Throughout this document, values are a machine-learned model's estimates of what the named functional would produce, not calculations or measurements. Some random noise has been added.

The ML-predicted HSE06 prediction for the interstitial detachment energy (cost of moving the added interstitial far from the cluster, all species neutral) of the defect in diamond cubic Si (Fd-3m) made by adding the Hf_i defect to the dopant-decorated vacancy Be2V is 3.75 eV.
When Si-site vanadium paired with Si-site La in zinc-blende Si₀.₅Ge₀.₅ (#216, atomically ordered alloy) is treated with ML-predicted HSE06, the binding energy E_b for neutral defects (positive means attraction) is about 1.8 eV.
The binding energy for neutral pair from neutral constituents (positive if bound) for Sn on Ge's site next to interstitial Au in zinc-blende SiGe (F-43m, an ordered alloy), according to ML-predicted HSE06, is 0.2 eV.
When the (Pd$_{Si}$ + Hf$_{i}$) complex in zinc blende GeSi (ordered alloy) is treated with ML-predicted HSE06, the binding energy (positive if they attract) (between neutral defects) is about 2.20 eV.
Checked the ML-predicted HSE06 binding energy (energy released on pairing) for neutral pair from neutral constituents for a substitutional lanthanum atom complexed with an aluminum interstitial defect in diamond cubic Si and got 3.0 eV.
Modelling the Se2MgV complex in Si-I with ML-predicted HSE06, one finds that the total neutral-cluster binding energy is 7.41 eV.
ML-predicted HSE06 predicts the Eb (energy released on pairing) for neutral pair from neutral constituents for the complex formed by a substitutional Ru dopant and the Ta interstitial in diamond-cubic germanium to be 2.26 eV.
